Within ML-r2SCAN, the (201) surface of Sn8O3N in C2/m is found to have a surface energy per unit area of 0.31 J/m^2.

amorphous Nb88Sr8Mg4 oxide was studied in ML-r2SCAN+rVV10 (remark: a learned potential made the glass), where its formation energy per atom (E$_{form}$) equals -2.89 eV/atom.

Within ML-r2SCAN+rVV10, glassy Hf$_{0.91}$Ba$_{0.06}$Zr$_{0.03}$O$_{1.53}$N$_{0.27}$ (remark: a learned potential made the glass) is found to have a mass per unit volume of 9.21 g cm⁻³.

Within ML-r2SCANh, K2Na2IrO4 in P21/c is found to have a predicted band-gap energy of 2.14 eV.

Within ML-r2SCAN+rVV10, Zn(0001) on CoSi(110) (FeSi structure) (remark: this method failed a lab check) is found to have a work of separation (WoS) of 1.69 J/m^2.

Al$_{7}$AsPo$_{16}$O$_{44}$ in P1 was studied in ML-r2SCANh, where its ΔE$_{f}$ equals -1.60 eV/atom.

Within ML-r2SCAN, SnCa$_{4}$Se$_{4}$S in P$\bar{6}$2m (temp. 300 K) is found to have a monoisotopic lattice thermal conductivity of 2.30 W m⁻¹ K⁻¹.

Within ML-r2SCAN, a solid solution of tellurium in platinum at a temperature of 600 K is found to have an intergranular segregation free energy of -0.75 eV.

Within ML-r2SCAN+rVV10, the (401) surface of FrAsH in C2/m is found to have an ionisation energy of 2.92 eV.

Within ML-r2SCAN+rVV10, the Ti(0001)/YF$_{3}$(001) interface (remark: this method failed a lab check) is found to have a work of separation (WoS) of 1.39 J/m^2.

Within ML-HSE06+SOC, the InGaAs (18.75% In)/AlAsP (43.75% P) heterojunction grown on GaAs(110) (remark: this method failed a lab check) is found to have a valence-band edge of In$_{0.1875}$Ga$_{0.8125}$As above that of AlAs$_{0.5625}$P$_{0.4375}$ of 0.83 eV.

Within ML-r2SCAN, Li$_{4}$CaAl$_{2}$O$_{6}$ in Pnnm is found to have an electronic part of the relative permittivity (ε$_{el}$) of 2.82.

Ti4C3N in C2/m was studied in ML-r2SCAN, where its r2SCAN plasma frequency equals 4.85 eV.

a film of triclinic HfZrO$_{4}$(101) [baddeleyite (-101)] on YSe(100) was studied in ML-r2SCAN+rVV10 (remark: this method failed a lab check), where its work of interfacial separation equals 1.52 J/m^2.

Within ML-r2SCAN, the neutral point defect V$_{\mathrm{La}}$ in CaCo$_{2}$La in Pmma (μ_La at the La-rich limit) is found to have an energy of formation of 2.03 eV.

Within ML-r2SCAN+rVV10, the Ni(001)/LaOBr(001) interface (remark: this method failed a lab check) is found to have a work of separation (WoS) of 0.66 J/m^2.

amorphous Si67La22Ta11 oxynitride with 45% N was studied in ML-r2SCAN (remark: a learned potential made the glass), where its static relative permittivity equals 12.5.

monolayer ZrS3 on graphite was studied in ML-r2SCAN+rVV10 with HSE06 band edges (remark: this method failed a lab check), where its electron injection barrier equals 0.16 eV.

The point defect In$_{\mathrm{i}}$ in In$_{2}$TeS$_{2}$ in P1 was studied in ML-DD-RSH-CAM (remark: further charges may be stable), where its charge-state transition level (+/0) referenced to the VBM equals 2.33 eV.

P6/mmm ZrB2(10-11) on Ia-3 Dy2O3(110) was studied in ML-r2SCAN+rVV10 with HSE06 band edges (remark: this method failed a lab check; 4f levels left out), where its electron injection barrier equals 1.55 eV.

lithium monouranate (Li$_{2}$UO$_{4}$) in R$\bar{3}$ was studied in ML-r2SCAN (remark: without LO-TO splitting), where its ω$_{max}$(Γ) equals 763 1/cm.

PtLuCsTeO$_{7}$ in Ima2 was studied in ML-PBEsol, where its bulk modulus equals 135 GPa.

Within ML-r2SCAN+rVV10 with HSE06 band edges, Cmcm NbB(010) on I4/mmm KAgO(101) (remark: this method failed a lab check) is found to have an electron injection barrier of 0.40 eV.

Within ML-HSE06, interstitial H in BiIn2S4 in P4/nnc (remark: further charges may be stable) is found to have a charge-state transition level (0/−) referenced to the VBM of 1.98 eV.